Output of a DFT surrogate for materials that may not exist (not calculations).

[ML-r²SCAN] LaMgFeAl2 in P4/mmm: plasma frequency ω_p = 2.16 eV
[ML-r²SCAN] B4MoPt in P-6m2: plasma frequency ω_p = 4.40 eV
[ML-r²SCAN] Sr4Zr2Ti3AlGa2 in P4/mmm: plasma frequency ω_p = 2.03 eV
[ML-r²SCAN] Sr6Ti3AgAu2 in P321: plasma frequency ω_p = 1.42 eV
[ML-r²SCAN] AsC8 in Fddd: plasma frequency ω_p = 4.15 eV
[ML-r²SCAN+rVV10] As3Au2Ge3Th8 in C2/m: plasma frequency ω_p = 2.28 eV
[ML-r²SCAN] Hf2Nb3Si4 in P21/c: plasma frequency ω_p = 3.24 eV
[ML-r²SCAN] Ge2HfTi8 in C2/m: plasma frequency ω_p = 1.51 eV
[ML-r²SCAN] Fe4Ge4Nb3 in Immm: unscreened plasma frequency ω_p from the r²SCAN functional = 1.99 eV
[ML-r²SCAN, from the Fermi surface] Ag2InZn in Fm-3m: average plasma frequency ω_p = 8.29 eV
[ML-r²SCAN] Ag3Al4BaSc2Ta2 in P-1: plasma frequency ω_p = 2.57 eV
[ML-r²SCAN] L21 CuNi2Sb: plasma frequency ω_p = 6.42 eV